Estimates for ideal, clean interfaces

## film of rhombohedral B13C2 (01-12) on hexagonal V2GaC (0001)
ML-estimated r²SCAN+rVV10 results
work of separation per unit area: 6.39 J/m²

## film of tetragonal MoO2 (100) on tetragonal Ba2ZnN2 (101)
ML-estimated r²SCAN+rVV10 results
remark: this method failed a lab check: work of separation
work of separation per unit area: 1.02 J/m²

## Fd-3m ScNi2(100) on Fm-3m K2SnCl6(110)
ML-estimated r²SCAN+rVV10 results
remark: this method failed a lab check: work of separation
work of separation per unit area: 1.62 J/m²

## film of cubic Nb (110) on cubic Lu2O3 (110)
ML-estimated r²SCAN+rVV10 results
remark: this method failed a lab check: work of separation
work of separation per unit area: 1.81 J/m²

## film of cubic Nb3Ge (110) on orthorhombic ZrO2 (110)
ML-estimated r²SCAN+rVV10 results
remark: this method failed a lab check: work of separation
work of separation per unit area: 2.5 J/m²

## Pnma Pd3B(001) on Pnma LaRhO3(001)
ML-estimated r²SCAN+rVV10 results
remark: this method failed a lab check: work of separation
work of separation per unit area: 2.38 J/m²

## P213 PdGa(100) on I4/mcm Ta2Si(101)
ML-estimated r²SCAN+rVV10 results
work of separation per unit area: 3.15 J/m²

## Pm-3m PaIr3(100) on Fm-3m Cu(111)
ML-estimated r²SCAN+rVV10 results
work of separation per unit area: 3.75 J/m²

## film of cubic HfMo2 (111) on cubic Rh (111)
ML-estimated r²SCAN+rVV10 results
work of separation per unit area: 5.98 J/m²

## film of hexagonal HfB2 (0001) on orthorhombic Y3Ge5 (010)
ML-estimated r²SCAN+rVV10 results
work of separation per unit area: 3.33 J/m²

## film of orthorhombic IrGe (011) on cubic SmRh (100)
ML-estimated r²SCAN+rVV10 results
work of separation per unit area: 3.54 J/m²

## film of orthorhombic ZnGeN2 (010) on tetragonal CaMoO4 (001)
ML-estimated r²SCAN+rVV10 results
work of separation per unit area: 1.7 J/m²

## film of cubic YIr2 (100) on tetragonal In (110)
ML-estimated r²SCAN+rVV10 results
work of separation per unit area: 2.69 J/m²

## R-3m Bi(01-12) on Im-3m Ir3Ge7(110)
ML-estimated r²SCAN+rVV10 results
work of separation per unit area: 1.25 J/m²

## film of orthorhombic NbB (111) on hexagonal LaBr3 (11-20)
ML-estimated r²SCAN+rVV10 results
remark: this method failed a lab check: work of separation
work of separation per unit area: 0.78 J/m²

## film of tetragonal MoSi2 (001) on cubic InSb (110)
ML-estimated r²SCAN+rVV10 results
remark: this method failed a lab check: work of separation
work of separation per unit area: 1.2 J/m²